ML estimates for known or invented materials (not simulated directly).

Ba2GaGe2 (space group Cmcm, orthorhombic), (0 2 3) surface; ML-r²SCAN; vacuum work function 2.4 eV
GaAlO3 (space group C2/m), N on O's site, in the growth that favours it most; ML-r²SCAN with HSE06 band edges (remark: further charges may be stable); defect formation energy at mid-gap 2.2 eV
Sr3PtSn3 (space group Cmcm, orthorhombic); ML-r²SCAN; Drude plasma energy ħΩ_p 2.6 eV
P6/mmm LaGa2(10-12) on P42/nmc HfO2(001); ML-r²SCAN+rVV10 with HSE06 band edges (remark: this method failed a lab check); Schottky barrier Φn 1.3 eV
amorphous 78.9TiO2-14.3Ga2O3-6.9ZrO2 (mol%); ML-r²SCAN (remark: a learned potential made the glass); ε(0) 24
amorphous 86SiO2-8GeO2-6HfO2 (mol%); ML-r²SCAN+rVV10 (remark: a learned potential made the glass); mass density ρm 2.7 g/cm³
β-AlInxGa1−xO3 (x = 0.25)–β-Ga2O3 heterointerface on β-Al1.25Ga0.75O3(001); an ML model of a dielectric-dependent hybrid + SOC (remark: this method failed a lab check); ΔEc (second layer relative to the first layer) -0.5 eV
β-Al1.25In0.25Ga0.5O3/β-Al0.5Ga1.5O3 on β-Al1.25Ga0.75O3(001); an ML model of a dielectric-dependent hybrid + SOC (remark: this method failed a lab check); ΔEc (second layer relative to the first layer) -0.2 eV
SmScAl16SiGe2 (space group I4/mmm, tetragonal); ML-r²SCAN; bulk modulus 86 GPa
amorphous Ga13As9Se78; ML-r²SCAN+D3 (remark: a learned potential made the glass); predicted bandgap without tail states 1.4 eV
Sr4PdAuN2 (space group Amm2, orthorhombic); ML-r²SCAN; bulk modulus 50 GPa
amorphous Si0.88Al0.07Y0.05O1.316N0.416; ML-HSE06 (remark: a learned potential made the glass); predicted bandgap energy with band tails included 4.8 eV
W (110)–WO3 (−101) interface; ML-r²SCAN+rVV10 with HSE06 band edges; Schottky barrier Φn -0.1 eV
KB2F7 (space group C2), (100) surface; ML-r²SCAN; surface formation energy 0.1 J/m2
CaYZnBiPt2 (space group P4/m, tetragonal), (2 1 1) surface; ML-r²SCAN; vacuum work function 3.6 eV
α-aluminum, dilute Cu dopant; ML-r²SCAN; solution energy referenced to the solute's elemental chemical potential -0.1 eV
ScRuCu2 (space group P4/mmm, tetragonal); ML-PBEsol; predicted band-gap energy 0.0 eV
NiIn(BAg3)2 (space group R-3, rhombohedral); ML-r²SCAN; Drude plasma energy ħΩ_p 4.8 eV
Sr3P4 (space group P1, triclinic); ML-r²SCAN; effective mass of holes 1.7 mₑ
YRh3 (space group I4/mmm, tetragonal); ML-r²SCAN (remark: without LO-TO splitting); highest phonon wavenumber at q = 0 (without LO–TO splitting) 229 cm⁻¹
tungsten (space group Pm-3n, cubic), dilute Co dopant; ML-r²SCAN; solution energy referenced to the solute's elemental chemical potential 0.8 eV
a-LaYO3/Si gate stack; ML-r²SCAN with hybrid band edges (remark: a learned potential made the glass; this method failed a lab check); ΔEc (insulator relative to the semiconductor) 1.7 eV
ZnMgSe2 (space group C2/m, monoclinic); ML-r²SCAN; bulk modulus 50 GPa
CuGaS2 (space group I-42d), Cu and Ga on each other's sites, charge: 0; ML-r²SCAN; antisite pair formation energy (nearby sites) 1.2 eV
W on an O-terminated diamond (110) substrate; ML-r²SCAN with HSE06 band edges (remark: this method failed a lab check); Schottky barrier Φn 3.2 eV
amorphous Hf0.59W0.41O1.155N0.837; ML-r²SCAN+rVV10 (remark: a learned potential made the glass); mass density ρm 8.9 g/cm³
Li2In3Au3 (space group F4132, cubic), (1 1 1) surface; ML-r²SCAN; vacuum work function 3.8 eV
LuWC2 (space group Fd-3m); ML-PBEsol + SOC; bulk resistivity at room temperature 86 micro-ohm cm
SrGeTe2 (space group R-3m), (01-12) surface; an ML model of the study of adsorption in HSE06 (starting from r²SCAN+rVV10's structures); ΔE_H* (HSE06) 1.1 eV
amorphous Al0.56Mg0.38Y0.06O1.196N0.076; ML-r²SCAN (remark: a learned potential made the glass); predicted bandgap energy with band tails included 3.3 eV
HgCdAs4O12 (space group C2/m, monoclinic); ML-r²SCAN+rVV10; predicted band-gap energy 1.9 eV
Ta5Si3 on a ZnO (000-1) substrate; ML-r²SCAN with HSE06 band edges (remark: this method failed a lab check); Schottky barrier Φn 0.0 eV